Surrogate-model predictions

[ML-HSE06] cubic Y2O3 [Ia-3], N_O-Zn_Y pair: fixed-charge binding energy for N_O(0) + Zn_Y(-1) → N_O–Zn_Y(-1) = 0.66 eV